Q: What does ML-r2SCAN with HSE06's shift give for Bi0.52W0.48Ox glass (remark: a learned potential made the glass; this method failed a lab check)?
A: The predicted Tauc bandgap Eg is 3.8 eV.

Q: What does ML-r2SCAN with HSE06's shift give for amorphous Hf50Si32Y11Zr7 oxide (remark: a learned potential made the glass; this method failed a lab check)?
A: The predicted Tauc bandgap Eg is 5.7 eV.

Q: What does ML-r2SCAN with HSE06's shift give for Ti0.6Ta0.31Li0.09Ox glass (remark: a learned potential made the glass; this method failed a lab check)?
A: The predicted Tauc bandgap Eg is 4.2 eV.

Q: What does ML-r2SCAN with HSE06's shift give for Bi0.61Nb0.23Al0.16Ox glass (remark: a learned potential made the glass; this method failed a lab check)?
A: The predicted Tauc bandgap Eg is 3.6 eV.

Task: estimate the ML-r2SCAN with HSE06's shift result for amorphous C49La44Nb7 oxide (remark: a learned potential made the glass; this method failed a lab check).
Answer: predicted Tauc bandgap Eg 4.9 eV

Q: What does ML-r2SCAN with HSE06's shift give for hafnium aluminum zirconium niobium oxynitride glass (Hf0.38Al0.31Zr0.16Nb0.15O1.752N0.112) (remark: a learned potential made the glass; this method failed a lab check)?
A: The predicted Tauc bandgap Eg is 4.1 eV.

Q: What does ML-r2SCAN with HSE06's shift give for amorphous As86Al14 oxynitride with 48% N (remark: a learned potential made the glass; this method failed a lab check)?
A: The predicted Tauc bandgap Eg is 3.3 eV.

Task: estimate the ML-r2SCAN with HSE06's shift result for In0.67Mg0.17Zr0.16Ox glass (remark: a learned potential made the glass; this method failed a lab check).
Answer: predicted Tauc bandgap Eg 2.8 eV

Task: estimate the ML-r2SCAN with HSE06's shift result for Zr0.51W0.23Nb0.18Te0.08Ox glass (remark: a learned potential made the glass; this method failed a lab check).
Answer: predicted Tauc bandgap Eg 4.1 eV

Q: What does ML-r2SCAN with HSE06's shift give for amorphous Hf42Mg30Ba28 oxynitride with 13% N (remark: a learned potential made the glass; this method failed a lab check)?
A: The predicted Tauc bandgap Eg is 4.0 eV.

Task: estimate the ML-r2SCAN with HSE06's shift result for Si0.79Zn0.21Ox glass (remark: a learned potential made the glass; this method failed a lab check).
Answer: predicted Tauc bandgap Eg 5.1 eV

Q: What does ML-r2SCAN with HSE06's shift give for Si0.47La0.37Ti0.16Ox glass (remark: a learned potential made the glass; this method failed a lab check)?
A: The predicted Tauc bandgap Eg is 4.6 eV.

Q: What does ML-r2SCAN with HSE06's shift give for Nb0.77Al0.17Ti0.06Ox glass (remark: a learned potential made the glass; this method failed a lab check)?
A: The predicted Tauc bandgap Eg is 4.2 eV.

Q: What does ML-r2SCAN with HSE06's shift give for Te0.29Se0.27Y0.22Sb0.22 glass (remark: a learned potential made the glass; this method failed a lab check)?
A: The predicted Tauc bandgap Eg is 1.3 eV.

Q: What does ML-r2SCAN with HSE06's shift give for Ti0.54Na0.46Ox glass (remark: a learned potential made the glass; this method failed a lab check)?
A: The predicted Tauc bandgap Eg is 4.4 eV.

Task: estimate the ML-r2SCAN with HSE06's shift result for calcium hafnium oxynitride glass (Ca0.74Hf0.26O0.767N0.329) (remark: a learned potential made the glass; this method failed a lab check).
Answer: predicted Tauc bandgap Eg 3.3 eV

Task: estimate the ML-r2SCAN with HSE06's shift result for hafnium yttrium oxynitride glass (Hf0.64Y0.36O1.439N0.254) (remark: a learned potential made the glass; this method failed a lab check).
Answer: predicted Tauc bandgap Eg 4.1 eV

Task: estimate the ML-r2SCAN with HSE06's shift result for amorphous Ba61Bi39 oxynitride with 34% N (remark: a learned potential made the glass; this method failed a lab check).
Answer: predicted Tauc bandgap Eg 2.4 eV

Task: estimate the ML-r2SCAN with HSE06's shift result for Te0.82Se0.18 glass (remark: a learned potential made the glass; this method failed a lab check).
Answer: predicted Tauc bandgap Eg 0.5 eV

Q: What does ML-r2SCAN with HSE06's shift give for amorphous Sb18Al7Te69Se6 (remark: a learned potential made the glass; this method failed a lab check)?
A: The predicted Tauc bandgap Eg is 0.6 eV.

Q: What does ML-r2SCAN with HSE06's shift give for amorphous Al16Te59Se25 (remark: a learned potential made the glass; this method failed a lab check)?
A: The predicted Tauc bandgap Eg is 0.7 eV.

Q: What does ML-r2SCAN with HSE06's shift give for amorphous S75Bi19La6 oxide (remark: a learned potential made the glass; this method failed a lab check)?
A: The predicted Tauc bandgap Eg is 5.2 eV.

Q: What does ML-r2SCAN with HSE06's shift give for Hf0.61Mg0.33Zr0.06Ox glass (remark: a learned potential made the glass; this method failed a lab check)?
A: The predicted Tauc bandgap Eg is 5.5 eV.

Q: What does ML-r2SCAN with HSE06's shift give for zirconium silicon oxide glass (Si/(Zr+Si) = 0.06) (remark: a learned potential made the glass; this method failed a lab check)?
A: The predicted Tauc bandgap Eg is 5.1 eV.